Surrogate-model predictions

ferroelectric orthorhombic HfO2, As on O's site next to interstitial Li by surrogate HSE06 => binding energy of the neutral pair 3.59 eV
zinc blende Si0.5Ge0.5 in F-43m, vanadium at an interstitial site paired with an Al-for-Si substitution, an ordered alloy by ML-estimated HSE06 hybrid DFT => binding energy (positive if they attract) (between neutral defects) 1.42 eV
cubic BN, 1NN complex of Mg occupying one B site with substitutional Sr on the B site by ML-HSE06 => E_B (neutral) 2.04 eV
β-Ga2O3, substitutional Ca on the Ga sublattice paired with Mo at a Ga site by ML-estimated HSE06 => binding energy (positive if they attract) (between neutral defects) 2.9 eV